Estimated by a model fitted to DFT

With ML-estimated HSE06, we obtain for Cu occupying one Mo site and Se at a site normally held by S side by side in 2H-MoS2 (P63/mmc) an energy lowering upon pairing, Cu_Mo(-3) + Se_S(0) → Cu_Mo–Se_S(-3) of -0.03 eV. With ML-predicted HSE06, we obtain for Ca on Si's site next to interstitial O in α-quartz SiO2 (P3221) a binding energy of the -1 complex of 2.21 eV. Calculations on the P_N-K_i complex in bulk hexagonal BN with surrogate HSE06 yield a binding energy (positive if they attract) (P_N(0) + K_i(+1) → P_N–K_i(+1)) of 0.32 eV. Calculations on the nearest-neighbour pair of interstitial Fe and a vacancy on the Si sublattice in zinc-blende SiGe (an ordered alloy) with ML-estimated HSE06 yield a fixed-charge binding energy for v_Si(-1) + Fe_i(+1) → v_Si–Fe_i(0) of 1.36 eV. Calculations on the first-neighbour pair formed by an extra Ni atom between lattice sites and Lu on the Y sublattice in cubic Y2O3 (Ia-3) with surrogate HSE06 yield an equilibrium binding energy at mid-gap of 0.1 eV. With surrogate HSE06, we obtain for a single Fe interstitial and the P_Si substitutional defect side by side in Si-I a charge-conserving binding energy for P_Si(+1) + Fe_i(+1) → P_Si–Fe_i(+2) of -0.47 eV. With ML-estimated HSE06, we obtain for the P_Si substitutional defect directly beside the S-on-C substitution in zinc-blende SiC a binding energy with the Fermi level at the valence band's top of -1.47 eV. Calculations on the nearest-neighbour pair of the O interstitial and interstitial Cu in diamond with ML-estimated HSE06 yield a pair binding energy for a Fermi level at mid-gap of 1.04 eV. Calculations on an arsenic atom occupying a nitrogen site next to substitutional sodium on the gallium sublattice in wurtzite GaN (P63mc) with surrogate HSE06 yield a stabilization energy of the pair in As_N(0) + Na_Ga(-2) → As_N–Na_Ga(-2) of -0.04 eV. Calculations on an extra, interstitial hydrogen atom next to a potassium interstitial in wurtzite BeO with surrogate HSE06 yield a binding energy (positive if they attract) (H_i(+1) + K_i(+1) → H_i–K_i(+2)) of -0.58 eV. Calculations on Cl at an O site paired with an extra, interstitial Ni atom in anatase TiO2 with surrogate HSE06 yield a defect-pair binding energy for Cl_O(+1) + Ni_i(0) → Cl_O–Ni_i(+1) of 0.1 eV. Calculations on the Sc_Hf-Na_i pair in monoclinic HfO2 (P21/c) with ML-estimated HSE06 yield a binding energy (positive if they attract) (Fermi level at mid-gap) of 0.53 eV. With ML-HSE06, we obtain for a complex of the Ga vacancy and a single Li atom replacing Ga at nearest-neighbour separation in β-Ga2O3 a binding energy of the pair in charge state -4 of -0.81 eV. With estimated HSE06, we obtain for W at an Al site beside a Ti atom occupying an Al site in θ-Al2O3 a binding energy (positive if they attract) (Ti_Al(+1) + W_Al(+3) → Ti_Al–W_Al(+4)) of -1.48 eV. Calculations on a vacant oxygen site beside tungsten on the scandium site in bixbyite Sc2O3 with ML-predicted HSE06 yield a binding energy of the +3 complex of -0.25 eV. Calculations on one Ga atom in place of a host O atom and the Cu_i defect side by side in rhombohedral LaAlO3 with ML-estimated HSE06 yield a binding energy (positive if they attract) (Ga_O(+5) + Cu_i(+3) → Ga_O–Cu_i(+8)) of -1.67 eV. With surrogate HSE06, we obtain for the Ba_Zn-P_In complex in InGaZnO4 (P2/m) (an ordered alloy) a defect-pair binding energy for Ba_Zn(0) + P_In(+2) → Ba_Zn–P_In(+2) of 0.52 eV. With ML-HSE06, we obtain for the Bi_Ge-H_Ge complex in diamond-cubic Ge (Fd-3m) a binding energy (Fermi level at mid-gap) of 1.24 eV. With ML-HSE06, we obtain for a vacancy left by a missing O atom next to Se occupying one O site in wurtzite ZnO (P63mc) a binding energy (positive if they attract) (Fermi level at mid-gap) of 0.29 eV. Calculations on the nearest-neighbour pair of Sr on the Si sublattice and N at a site normally held by Si in sinoite (Si2N2O) with ML-predicted HSE06 yield an association energy for N_Si(-3) + Sr_Si(-2) → N_Si–Sr_Si(-5) of -1.64 eV. With surrogate HSE06, we obtain for a nearest-neighbor pair of a sodium interstitial and zinc on the indium site in bixbyite In2O3 a binding energy (positive if they attract) (Zn_In(0) + Na_i(+1) → Zn_In–Na_i(+1)) of 0.39 eV. With ML-predicted HSE06, we obtain for a nearest-neighbor pair of a potassium interstitial and magnesium at a tin site in alpha-SnO (P4/nmm) an energy released by the reaction Mg_Sn(-2) + K_i(+1) → Mg_Sn–K_i(-1) of 0.69 eV. Calculations on the In_Zn-La_Zn complex in zinc-blende ZnSe (F-43m) with ML-HSE06 yield a binding energy (positive if they attract) (Fermi level at the conduction band's bottom) of -0.25 eV. Calculations on the B_La-Fe_i pair in hexagonal La2O3 (P-3m1) with estimated HSE06 yield a binding energy (attraction positive) for B_La(+1) + Fe_i(+4) → B_La–Fe_i(+5) of 0.78 eV. Calculations on the Cu_Si-Ti_Si complex in zircon-type ZrSiO4 with ML-predicted HSE06 yield a fixed-charge binding energy (q = -2) of 0.2 eV. With ML-HSE06, we obtain for magnesium replacing a copper atom beside potassium replacing a copper atom in cuprite Cu2O a binding energy (Fermi level at the conduction band's bottom) of -0.02 eV. Calculations on the C-on-As substitution adjacent to one La atom in place of a host B atom in zinc-blende BAs with surrogate HSE06 yield an association energy for C_As(-1) + La_B(0) → C_As–La_B(-1) of 0.93 eV. With estimated HSE06, we obtain for Na at a Zr site next to Sc in place of one Zr atom in monoclinic ZrO2 (P21/c) a binding energy when E_F lies at the conduction band's bottom of -0.46 eV. Calculations on the P monovacancy paired with the F-on-P substitution at nearest-neighbour distance in zinc-blende GaP (F-43m) with ML-HSE06 yield a binding energy (Fermi level at the conduction band's bottom) of 0.43 eV. With surrogate HSE06, we obtain for a nearest-neighbor pair of gallium in place of one titanium atom and gallium on the titanium site in tetragonal SrTiO3 (I4/mcm) a binding energy of the complex formed via Ga_Ti(-1) + Ga_Ti(+1) → Ga_Ti–Ga_Ti(0) of 0.53 eV. Calculations on Ti occupying one Al site and a single Ni interstitial on neighbouring sites in zinc-blende AlAs (F-43m) with surrogate HSE06 yield a pair binding energy at total charge 0 of 0.29 eV.